Estimated by a model fitted to DFT

We ran surrogate HSE06 hybrid DFT on In on Al's site next to interstitial H in rhombohedral LaAlO3 (R-3c) (remark: shallow levels aren't counted) and found that its (1+/1-) transition level above the valence band is 4.21 eV.
When a Ge–Te defect pair (Ge_Zr–Te_O) in ZrHfO4 (Pc) (an ordered alloy) is calculated with estimated HSE06 hybrid DFT (remark: shallow levels aren't counted), the (0/1-) acceptor level above the valence band is 4.87 eV.
We ran ML-HSE06 hybrid DFT on a Ta–N defect pair (Ta_C–N_i) in 4H-SiC (P63mc) (remark: shallow levels aren't counted) and found that its (2+/1+) double donor level above the valence band is 0.61 eV.
When a C–O defect pair (C_O–O_i) in alpha-quartz SiO2 is calculated with surrogate HSE06 hybrid DFT (remark: shallow levels aren't counted), the (1+/0) donor level above the valence band is 2.73 eV.
When a Ga–O defect pair (Ga_N–O_N) in BN (F-43m) is calculated with estimated HSE06 hybrid DFT (remark: shallow levels aren't counted), the (2+/1+) double donor level above the valence band is 1.08 eV.
We ran estimated HSE06 hybrid DFT on a K–W defect pair (K_Al–W_Al) in corundum (Al2O3) (remark: shallow levels aren't counted) and found that its (3+/2+) triple donor level above the valence band is 0.45 eV.
We ran ML-predicted HSE06 hybrid DFT on a Si–Zr defect pair (Si_O–Zr_In) in bixbyite In2O3 (Ia-3) (remark: shallow levels aren't counted) and found that its (1+/0) donor level above the valence band is 2.11 eV.
We ran surrogate HSE06 hybrid DFT on a vacancy–K defect pair (Vac_Si–K_i) in β-Si3N4 (remark: shallow levels aren't counted) and found that its (1+/0) donor level above the valence band is 0.05 eV.
When a B–Se defect pair (B_Hf–Se_O) in baddeleyite-type HfO2 is calculated with ML-estimated HSE06 hybrid DFT (remark: shallow levels aren't counted), the (7+/5+) transition level above the valence band is 0.44 eV.
We ran ML-estimated HSE06 hybrid DFT on Nb on Ga's site next to Se on As's site in zinc-blende GaAs (F-43m) (remark: shallow levels aren't counted) and found that its (2+/1+) double donor level above the valence band is 0.16 eV.
We ran surrogate HSE06 hybrid DFT on a Cl–Ni defect pair (Cl_Si–Ni_i) in Si (remark: shallow levels aren't counted) and found that its (3+/2+) triple donor level above the valence band is 0.12 eV.
We ran ML-HSE06 hybrid DFT on a Ga–N defect pair (Ga_Se–N_Se) in 2H-WSe2 (P63/mmc) (remark: shallow levels aren't counted) and found that its (0/1-) acceptor level above the valence band is 0.81 eV.
We ran ML-HSE06 hybrid DFT on a Li–N defect pair (Li_Ga–N_i) in GaN (remark: shallow levels aren't counted) and found that its (2+/1+) double donor level above the valence band is 0.57 eV.
We ran estimated HSE06 hybrid DFT on a Ca–Mn defect pair (Ca_Mo–Mn_i) in 2H-MoS2 (remark: shallow levels aren't counted) and found that its (1+/0) donor level above the valence band is 0.14 eV.
When Li on Ga's site next to W on In's site in InGaZnO4 (P2/m) (an ordered alloy) is calculated with ML-estimated HSE06 hybrid DFT (remark: shallow levels aren't counted), the (2+/1+) double donor level above the valence band is 0.22 eV.
We ran estimated HSE06 hybrid DFT on a Cl–Ga defect pair (Cl_P–Ga_P) in InP (remark: shallow levels aren't counted) and found that its (2+/1+) double donor level above the valence band is 0.35 eV.
When a S–Y defect pair (S_N–Y_Al) in AlN is calculated with surrogate HSE06 hybrid DFT (remark: shallow levels aren't counted), the (0/1-) acceptor level above the valence band is 5.6 eV.
We ran ML-estimated HSE06 hybrid DFT on an In–Ni defect pair (In_Ga–Ni_i) in monoclinic Ga2O3 (remark: shallow levels aren't counted) and found that its (2+/1+) double donor level above the valence band is 2.43 eV.
We ran ML-estimated HSE06 hybrid DFT on a B–Ga defect pair (B_Zr–Ga_O) in m-ZrO2 (remark: shallow levels aren't counted) and found that its (2-/3-) triple acceptor level above the valence band is 4.49 eV.